| compound | symmetry | system | theory | remark | result |
|---|---|---|---|---|---|
| V impurity in Ti at T = 550 K | - | - | ML-DFT (r2SCAN) | - | free energy of solute segregation to grain boundaries -0.24 eV |
| tetragonal Cu₂MnHfS₄(001) | #121 | - | ML-RPBE | - | DFT (RPBE) adsorption energy for H* 1.03 eV |
| Zr3InGa3 | Cmcm | (113) surface | ML-DFT (r2SCAN) | - | E_vac − EF 4.27 eV |
| PtTe₂ monolayer in contact with NbC(100) | - | - | ML-r2SCAN+rVV10 with HSE06 band edges | this method failed a lab check | ΦBn 0.50 eV |
| triclinic Li₂W₂O₇ | #2 | - | ML-hybrid DFT (HSE06) | - | electronic contribution to the dielectric constant 3.37 |
| In0.1875Ga0.8125N/GaN on Al0.5Ga0.5N(0001) | - | - | ML-HSE06 + SOC | this method failed a lab check | valence band offset Ev(In₀.₁₈₇₅Ga₀.₈₁₂₅N) − Ev(GaN) 0.26 eV |
| bilayer InSb₂Te₄Cl | - | - | ML-r2SCAN+rVV10 | this method failed a lab check | interlayer separation energy 0.304 J/m2 |
| orthorhombic CaCoS₂O₈ | #35 | - | ML-r2SCAN+U | - | bulk elastic modulus 69 GPa |